Approximate values from a learned model for materials that may not exist (not simulated directly)

When non-crystalline 71.4In2O3-19Ga2O3-9.5GeO2 (mol%) is calculated with ML-r2SCAN+rVV10 (remark: a learned potential made the glass), the formation energy per atom is -1.82 eV/atom.
We ran an ML model of a learned potential on non-crystalline 70.6SiO2-22.5SrO-7Al2O3 (mol%) and found that its density is 2.80 g/cm^3.
We ran ML-r²SCAN on the (111) surface of MgAgZnAl (F-43m) and found that its work function φ is 3.96 eV.
When InGaAs2 (001) with a palladium monotelluride overlayer is calculated with ML-r²SCAN, the specific interfacial energy is 0.60 J/m^2.
We ran ML-r²SCAN on gallium arsenide (001) with a ScAg4 overlayer and found that its specific interfacial energy is 0.26 J/m^2.
We ran ML-r2SCAN with HSE06 band edges on interstitial zirconium (Zr_i) in lanthanum zirconate pyrochlore (in the growth environment that most promotes this defect) (remark: further charges may be stable) and found that its ΔHf (EF = E_VBM + Eg/2) is -1.49 eV.
We ran ML-DD-RSH-CAM on interstitial oxygen (O_i) in Ba3(SbO4)2 (R-3m, #166) (remark: further charges may be stable) and found that its transition level ε(0/−) measured from the VBM is 4.13 eV.
We ran ML-HSE06 on a nitrogen substitutional on oxygen (NO) in yttrium gallium garnet (Ia-3d, #230) (remark: further charges may be stable) and found that its transition level ε(+/0) measured from the VBM is 1.85 eV.
We ran ML-r2SCAN with HSE06 band edges on S on O's site in BaNiO2 (Cmcm) (in the growth that favours it most) (remark: further charges may be stable) and found that its ΔHf (EF = E_VBM + Eg/2) is 1.91 eV.
We ran ML-HSE06 on strontium subnitride (Fd-3m, #227) and found that its predicted electronic band gap is 0.00 eV.
We ran an ML model of an optimally tuned hybrid with spin-orbit coupling on Zn3As2Se8 (C2, #5) and found that its predicted electronic band gap is 1.90 eV.
When Fr2TlCd3Ga3Se3 (P21/c, #14) is calculated with ML-r2SCANh, the static k value is 17.5.
We ran ML-r²SCAN on crystalline MoNb/a-Al2O3 (remark: a learned potential made the glass) and found that its work of adhesion Wad for rigid separation is 2.50 J/m^2.
When the Gd2MoO6 (130) surface (Cmce, #64) is calculated with ML-r²SCAN, the valence band maximum below the vacuum level is 6.34 eV.
When RhNiZn (Cmcm, #63) is calculated with ML-r²SCAN, the Drude plasma frequency calculated with r2SCAN is 4.62 eV.
When the junction between β-Al0.75Ga1.25O3 and β-Al1.5In0.5O3 grown on β-In0.25Ga1.75O3(001) is calculated with an ML model of a dielectric-dependent hybrid + spin-orbit coupling (remark: this method failed a lab check), the conduction band offset Ec(β-Al1.5In0.5O3) − Ec(β-Al0.75Ga1.25O3) is 0.26 eV.
We ran ML-r²SCAN on AgSeF6 (Fm-3m, #225) and found that its plasma energy is 2.71 eV.
When V4C3 (Cmmm, #65) is calculated with ML-r²SCAN, the predicted electronic band gap is 0.00 eV.
When MnSb4SeS6 (C2/c, #15) is calculated with ML-r2SCAN+rVV10, the Tr(κL)/3 of the isotopically pure material at 300 K (BTE, r2SCAN functional) is 1.12 W/(m K).
We ran an ML model of a learned potential on non-crystalline 62.2SiO2-34.2SrO-3.6Sc2O3 (mol%) and found that its density is 3.18 g/cm^3.
We ran ML-PBE0 on KPaUO6 (Imma, #74) and found that its clamped-ion dielectric permittivity ε(∞) is 3.49.
We ran ML-r²SCAN on Y6NiTe2 (P-62m, #189) and found that its average linear thermal expansion coefficient at 300 K is 13.2 ×10⁻⁶ K⁻¹.
We ran ML-r²SCAN on TiCrP (P-62m) and found that its Drude plasma frequency calculated with r2SCAN is 2.02 eV.
When the CsGaF4 (100) surface (P4/mbm, #127) (from the bulk band edges) is calculated with ML-r²SCAN, the valence band maximum below the vacuum level is 8.57 eV.
We ran ML-HSE06 on K3AgSn2Cl9 (P-3m1) and found that its predicted electronic band gap is 0.00 eV.
When amorphous Y81Ta19 oxide is calculated with ML-r2SCAN+rVV10 (remark: a learned potential made the glass), the formation energy per atom is -3.70 eV/atom.
We ran ML-RPBE on the LaPd4Si2 (103) surface (Pnma, #62) and found that its ΔE_O (RPBE) is -1.27 eV.
We ran ML-r²SCAN on Au3Sb2 (Ibam) and found that its plasma energy is 5.58 eV.
When CaBi2B4O10 (P21/c, #14) is calculated with ML-HSE06, the clamped-ion dielectric permittivity ε(∞) is 3.74.
We ran ML-r2SCAN+rVV10 on Sr2MoO4 (I4/mmm) and found that its shear modulus μ is 74 GPa.
We ran ML-RPBE on the LaCu2Zn2 (103) surface (I4/mmm, #139) and found that its OH adsorption energy using the revised PBE functional of Hammer, Hansen and Nørskov is -1.23 eV.
When non-crystalline 30.5In2O3-22.1Ga2O3-39.7MgO-7.6ZnO (mol%) is calculated with ML-r2SCAN+rVV10 (remark: a learned potential made the glass), the formation energy per atom is -2.08 eV/atom.